compound & symmetry & theory & birefringence \\
\hline
CoFe₂W₄O₁₆ & P2₁/c, monoclinic & ML-HSE06 & 0.05 \\
KLiCrO₄ & P31c, trigonal & ML-HSE06 & 0.01 \\
Na2TiS3 & P-1 & ML-r²SCAN, of the electrons alone, at long wavelengths & 0.52 \\
UCl₃·6H₂O & P2/c, monoclinic & ML-r2SCAN & 0.05 \\
BeIn2SiO6 & P21/c & ML-r2SCAN & 0.05 \\
LiTaWO₆ & C2/c, monoclinic & ML-r2SCAN & 0.18 \\
CaZnOS & Cmc21 & ML-r²SCAN, of the electrons alone, at long wavelengths & 0.12 \\
Ca₂GeS₄ & Cmcm, orthorhombic & ML-r²SCAN0, of the electrons alone, at long wavelengths & 0.08 \\
Ba5RaS6 & C2/m & ML-HSE06 & 0.00 \\
NaYZnWO₆ & P2₁, monoclinic & ML-HSE06 & 0.05 \\
CuIn₅Te₄S₄ & Fdd2, orthorhombic & ML-r²SCAN and r²SCAN+rVV10 & 0.09 \\
HfPbS₄ & P2/m, monoclinic & ML-HSE06 & 0.79 \\
CaY₂Se₄ & Pnma, orthorhombic & ML-r²SCAN and r²SCAN+rVV10 & 0.09 \\
InCr₃TiSe₈ & R3m, rhombohedral & ML-r²SCAN and PBEsol+U & 0.05 \\
K₂CaP₂O₇ & P-42₁m, tetragonal & ML-r²SCAN and HSE06 & 0.01 \\
Ba₂YTeO₃F₅ & P2₁/m, monoclinic & ML-HSE06 & 0.09 \\
Pb₃Ga₃BiV₂O₁₄ & P321, trigonal & ML-HSE06 & 0.03 \\
Ga₃BiO₆ & R-3, rhombohedral & ML-HSE06 & 0.04 \\
Cu4TiSe4 & I-42m & ML-r2SCAN & 0.02 \\
Be3Zn2CuBiTe6S & Cm & ML-HSEsol, of the electrons alone, at long wavelengths & 0.22 \\
MnSn2F6 & P-1 & ML-HSE06 & 0.09 \\
SrIn₂O₄ & Fd-3m, cubic & ML-HSE06 & 0.01 \\
NaLaTe₂ & Fd-3m, cubic & ML-HSE06 & 0.01 \\
AgCO2 & Imm2 & ML-HSE06 & 0.28 \\